Pd<sub>4</sub>InSb<sub>12</sub>(100) (Im-3) by ML-r2SCAN+rVV10 → work function φ 4.56 eV
Mg on β-Ga<sub>2</sub>O<sub>3</sub>(010) by ML-r2SCAN → specific interface energy γ<sub>i</sub> -3.73 J m-2
ordered Na<sub>0.5</sub>Li<sub>0.5</sub>YS<sub>2</sub> (P1), N dopant on a S site (NS) by ML-r2SCAN+rVV10 with HSE06 band edges (remark: further charges may be stable) → (-/0) level relative to the valence band maximum 0.66 eV
Sr<sub>2</sub>Rh<sub>3</sub>Ge (R-3m) by ML-r2SCAN → shear modulus 42.8 GPa